Rough figures, taken from calculations and perturbed at random

Within approximate HSE06, Cl at an O site in monoclinic ZrO2 (remark: the host may rearrange around Cl_O(+3)) is found to have a transition level below conduction band (+3/+1) of 4 eV. A complex of a Nb_Hf substitution and a H atom at an interstitial site in baddeleyite-type HfO2 was studied in approximate HSE06, where its depth of the 0/-1 level below the CBM equals 1.45 eV. An aluminum atom occupying an yttrium site paired with zirconium in place of one yttrium atom in cubic Y2O3 (space group Ia-3) was studied in approximate HSE06, where its transition level below conduction band (0/-1) equals 0.72 eV.